# Predictions of a model fitted to DFT for known or invented materials (not simulated directly)

Calculations on YIrB₄ (Pbam, orthorhombic) with ML-r²SCAN yield an ε′(633 nm) of 9.
With ML-r2SCAN+U, we obtain for ZnCa3F8 (C222) a F_vib(298 K) of 12 meV atom⁻¹.